Estimated by a model fitted to DFT

Task: estimate the estimated r²SCAN+rVV10 result for Fm-3m DyH2(111) on Pnma CuSbS2(001) (remark: this method failed a lab check: work of separation).
Answer: ideal work of separation (W_sep) 1.75 J/m2

Task: estimate the estimated r²SCAN+rVV10 result for a film of CaF2(110) (Fm-3m) on CuAlSe2(110) (I-42d).
Answer: ideal work of separation (W_sep) 0.95 J/m2

Task: estimate the estimated r²SCAN+rVV10 result for Hf(0001) on LiYF4(112) (scheelite structure) (remark: this method failed a lab check: a work of adhesion's change between two substrates).
Answer: separation work 0.88 J/m2

Q: What does estimated r²SCAN+rVV10 give for a film of GaSe(0001) (P63/mmc) on NaI(100) (Fm-3m)?
A: The ideal work of separation (W_sep) is 0.19 J/m2.

Task: estimate the estimated r²SCAN+rVV10 result for Pm-3m BaNbO3(110) on R32 Ni3S2(21-31).
Answer: ideal work of separation (W_sep) 1.42 J/m2

Q: What does estimated r²SCAN+rVV10 give for Pm-3m YPt3(100) on P21/c Ag2SiS3(001) (remark: this method failed a lab check: work of separation)?
A: The ideal work of separation (W_sep) is 1.61 J/m2.

Q: What does estimated r²SCAN+rVV10 give for a film of Hf3Ge2(110) (P4/mbm) on Ho(10-10) (P63/mmc)?
A: The ideal work of separation (W_sep) is 3.29 J/m2.

Q: What does estimated r²SCAN+rVV10 give for a film of SrTl(110) (Pm-3m) on FeSe2(010) (Pnnm) (remark: this method failed a lab check: work of separation)?
A: The ideal work of separation (W_sep) is 1.34 J/m2.

Q: What does estimated r²SCAN+rVV10 give for a film of CoAl(110) (Pm-3m) on CaI2(0001) (P-3m1) (remark: this method failed a lab check: work of separation)?
A: The ideal work of separation (W_sep) is 0.19 J/m2.

Task: estimate the estimated r²SCAN+rVV10 result for P-4m2 AlInP2(112) [zincblende (110)] on P42/mnm SnO2(100).
Answer: ideal work of separation (W_sep) 1.34 J/m2

Q: What does estimated r²SCAN+rVV10 give for Pb(111) on Ca-terminated CaSnO3(010) (orthorhombic perovskite structure) (remark: this method failed a lab check: a work of adhesion's change between two substrates)?
A: The separation work is 0.53 J/m2.

Task: estimate the estimated r²SCAN+rVV10 result for Pnnm CaBr2(110) on R-3 Y6WO12(10-11).
Answer: ideal work of separation (W_sep) 1.02 J/m2

Task: estimate the estimated r²SCAN+rVV10 result for a film of ZrIr3(100) (Pm-3m) on LiGa(100) (Fd-3m).
Answer: ideal work of separation (W_sep) 3.95 J/m2

Task: estimate the estimated r²SCAN+rVV10 result for a film of Be(0001) (P63/mmc) on Ni3Ge(111) (Pm-3m).
Answer: ideal work of separation (W_sep) 3.68 J/m2

Q: What does estimated r²SCAN+rVV10 give for a film of TaRu(111) (P4/mmm) on Ge2ON2(100) (Cmc21) (remark: this method failed a lab check: work of separation)?
A: The ideal work of separation (W_sep) is 3.64 J/m2.

Task: estimate the estimated r²SCAN+rVV10 result for a film of SrTl(100) (Pm-3m) on MoB2(10-14) (R-3m).
Answer: ideal work of separation (W_sep) 2.12 J/m2

Q: What does estimated r²SCAN+rVV10 give for a film of LaRh2(111) (Fd-3m) on Y2C(0001) (R-3m)?
A: The ideal work of separation (W_sep) is 1.98 J/m2.

Q: What does estimated r²SCAN+rVV10 give for a film of TiSi2(010) (Cmcm) on TiGa3(001) (I4/mmm)?
A: The ideal work of separation (W_sep) is 3.2 J/m2.

Q: What does estimated r²SCAN+rVV10 give for a film of Re(10-10) (P63/mmc) on AuSn(10-11) (P63/mmc)?
A: The ideal work of separation (W_sep) is 2.78 J/m2.

Task: estimate the estimated r²SCAN+rVV10 result for a film of Mo3Ga(110) (Pm-3n) on SrMg(100) (Pm-3m).
Answer: ideal work of separation (W_sep) 2.97 J/m2

Q: What does estimated r²SCAN+rVV10 give for a film of TaN(11-20) (P-6m2) on BiO2(100) (C2/c) (remark: this method failed a lab check: work of separation)?
A: The ideal work of separation (W_sep) is 5.08 J/m2.

Task: estimate the estimated r²SCAN+rVV10 result for a film of Ag(100) (Fm-3m) on TaNi2(110) (I4/mmm).
Answer: ideal work of separation (W_sep) 2.88 J/m2

Q: What does estimated r²SCAN+rVV10 give for a film of Pd(100) (Fm-3m) on PbZrO3(001) (Pbam) (remark: this method failed a lab check: work of separation)?
A: The ideal work of separation (W_sep) is 1.49 J/m2.

Q: What does estimated r²SCAN+rVV10 give for a film of CuS(0001) (P63/mmc) on Y2Si2O7(110) (C2/m) (remark: this method failed a lab check: work of separation)?
A: The ideal work of separation (W_sep) is 0.68 J/m2.

Q: What does estimated r²SCAN+rVV10 give for a film of LaCuOS(001) (P4/nmm) on AgAuF4(100) (I4/mcm)?
A: The ideal work of separation (W_sep) is 0.99 J/m2.

Q: What does estimated r²SCAN+rVV10 give for Pm-3m TaIr3(100) on R-3m MoB2(10-14)?
A: The ideal work of separation (W_sep) is 4.68 J/m2.

Task: estimate the estimated r²SCAN+rVV10 result for a film of LuPd(100) (Pm-3m) on KO(111) (Cmce) (remark: this method failed a lab check: work of separation).
Answer: ideal work of separation (W_sep) 0.51 J/m2

Task: estimate the estimated r²SCAN+rVV10 result for Al3Sc(111) on TiSi2(001) (C54 structure) (remark: this method has passed no lab check, and failed one on pairs that react).
Answer: separation work 2.87 J/m2

Q: What does estimated r²SCAN+rVV10 give for a film of Gd2O3(110) (Ia-3) on ZrSe3(001) (P21/m)?
A: The ideal work of separation (W_sep) is 1.04 J/m2.

Task: estimate the estimated r²SCAN+rVV10 result for R-3m Pt2Te3(0001) on Fd-3m NdMg2(111).
Answer: ideal work of separation (W_sep) 1.75 J/m2

Q: What does estimated r²SCAN+rVV10 give for a film of WSi2(101) (I4/mmm) on Ni3N(10-11) (P6322)?
A: The ideal work of separation (W_sep) is 5.31 J/m2.

Q: What does estimated r²SCAN+rVV10 give for Pmmn RuB2(110) on Pm-3m YZn(100)?
A: The ideal work of separation (W_sep) is 3.53 J/m2.